ML-r2SCAN predicts that amorphous Fe75Hf17Ba8 (remark: a learned potential made the glass) has an E_form of 0.12 eV atom⁻¹.
ML-r2SCAN+rVV10 gives a-Zr–N–H (70 at.% Zr, 24 at.% N and 6 at.% H, mass density 3.420 g cm⁻³) (remark: a learned potential made the glass) an E_form of -0.41 eV atom⁻¹.
ML-r2SCAN+rVV10 gives amorphous Ag3Se97 (remark: a learned potential made the glass) an E_form of 0.10 eV atom⁻¹.
ML-r2SCAN+rVV10 predicts that a-Sb–Te–Se–S (8 at.% Sb, 8 at.% Te, 49 at.% Se and 35 at.% S) (remark: a learned potential made the glass) has an E_form of 0.08 eV atom⁻¹.
ML-r2SCAN predicts that a-Co–Al–B–P (43 at.% Co, 13 at.% Al, 32 at.% B and 12 at.% P) (remark: a learned potential made the glass) has an E_form of -0.16 eV atom⁻¹.
ML-r2SCAN+rVV10 predicts that a-Si0.61Na0.3Ba0.05P0.04Ox (remark: a learned potential made the glass) has an E_form of -2.82 eV atom⁻¹.
ML-r2SCAN+rVV10 gives a-Al-Ba-Si-O-N (cation ratio Al:Ba:Si = 51:40:9, N/(N+O) = 0.55) (remark: a learned potential made the glass) an E_form of -2.06 eV atom⁻¹.
ML-r2SCAN+rVV10 predicts that amorphous Ni71Ta15Al14 oxide (remark: a learned potential made the glass) has an E_form of -2.17 eV atom⁻¹.
ML-r2SCAN+rVV10 predicts that a-Zn0.55Si0.28In0.14Mg0.03Ox (remark: a learned potential made the glass) has an E_form of -2.13 eV atom⁻¹.
ML-r2SCAN+rVV10 gives a-Ge–Si–Se–S (33 at.% Ge, 30 at.% Si, 28 at.% Se and 9 at.% S) (remark: a learned potential made the glass) an E_form of -0.10 eV atom⁻¹.
ML-r2SCAN+rVV10 predicts that amorphous tin zinc indium oxide (Sn0.77Zn0.17In0.06O1.8) (remark: a learned potential made the glass) has an E_form of -1.72 eV atom⁻¹.
ML-r2SCAN+rVV10 predicts that amorphous Bi70In30 oxide (remark: a learned potential made the glass) has an E_form of -1.43 eV atom⁻¹.